## P-3m1 MgAl2C2(0001) covered by P-4m2 AlInAs2(100) [zincblende (110)]
ML-r²SCAN+rVV10 results
remark: this method failed a lab check
ideal work of separation: 0.8 J m⁻²

## Y3Sn4Te4S4 (P3m1, #156)
ML-r²SCAN+rVV10, from the Fermi surface results
direction-averaged plasma frequency: 1.9 eV

## Fm-3m sodium bromide (100)/Fm-3m lithium fluoride (100)
ML-r²SCAN+rVV10 with HSE06 band edges results
VBO (NaBr − LiF): 3.1 eV

## Si3GeW8O32 (P213, #198)
ML-r²SCAN+rVV10 results
shear modulus of elasticity: 41 GPa

## NaYMgWO6 (R-3, #148)
ML-DD-RSH-CAM with spin-orbit coupling results
estimated electronic band gap: 6.5 eV

## Sc3ZnC2(0001) (P63/mmc, #194)
ML-RPBE results
energy of adsorption of OOH (GGA-RPBE): 1.6 eV

## Sr6Ni2In (Immm, #71)
ML-DFT-r2SCAN results
bare plasma frequency ωpl: 1.8 eV

## Mg(SeH)Cl (P63mc)
ML-r²SCAN+rVV10 results
electron effective mass m*: 0.4 m0

## Zr2WPtGa2 (Pnma)
ML-DFT-r2SCAN results
bare plasma frequency ωpl: 2.7 eV

## C12H12CuN4O4 (C2/c, #15)
ML-DFT-r2SCAN results
electronic dielectric constant: 3.0

## I4/mmm Ba4As2O(001)/Cmc21 barium zinc fluoride (110)
ML-r²SCAN+rVV10 with HSE06 band edges results
VBO (Ba4As2O − BaZnF4): 5.0 eV

## MgAl2SiO6 (P-1)
ML-DFT-r2SCAN results
electron effective mass m*: 0.4 m0

## V3Sn2 (P-3m1, #164)
ML-DFT-r2SCAN results
bare plasma frequency ωpl: 1.9 eV

## CaCdInAs3Se5 (Pmm2)
ML-DFT-HSE06 results
electronic dielectric constant: 10

## Pm-3m barium stannate (100) covered by Fd-3m zinc aluminate (110)
ML-r²SCAN+rVV10 results
remark: this method failed a lab check
ideal work of separation: 1.6 J m⁻²

## PtSn2–germanium(110) interface
ML-DFT-r2SCAN results
interface energy E_int: 0.7 J m⁻²